BaMg2F6 in P-31m, temperature: 300 by ML-r²SCAN => isotopically pure average lattice thermal conductivity at room temperature (r2SCAN, BTE) 3.6 W/m-K
Ge₂TcWO₆ in No. 12 by ML-r2SCAN+U => hole effective mass m_h* 2.08 m₀
terbium orthophosphate in No. 141, Hf_Tb center by ML-r2SCAN with HSE06 band edges (remark: further charges may be stable; 4f levels left out) => ε(−/0) − E_v 7.60 eV
KErTe₂ in No. 177 by ML-GW (G0W0@r2SCAN) (remark: 4f levels left out) => estimated band gap E_g 2.75 eV
Cr₃Ni₃Pd in No. 38 by ML-r²SCAN => compression modulus 157 GPa
KSb₂O₅ in No. 65, (110) facet by ML-r²SCAN => E_vac − E_F 3.71 eV
Rb₄(SeO₄)Te in No. 26 by ML-HSE06 => E_form -1.34 eV per atom
BaDyCuSe₃ in No. 63 by ML-r2SCAN and r2SCAN+rVV10 => static relative permittivity 14.4
Bi2SiSe5 in Cmc21, (100) surface, from the bulk band edges by ML-HSE06 => valence band maximum below the vacuum level 5.93 eV
Y₃GdO₆ in No. 206 by ML-r²SCAN => α_V/3 at room temperature 6.7 ppm/°C
Ti4Ge3 in I-43d by ML-r²SCAN => electrical resistivity at 300 K 77 micro-ohm cm
Ag₂CuNbTe₄ in No. 111, neutral V_Cu center, in the copper-rich limit by ML-r2SCAN+rVV10 => ΔE_f 1.02 eV